Machine-learning estimates, not calculations

At the estimated HSE06 level, a Se_C substitution next to an extra, interstitial H atom in 4H-SiC shows an energy gain upon Se_C(+2) + H_i(+1) → Se_C–H_i(+3) of -0.78 eV.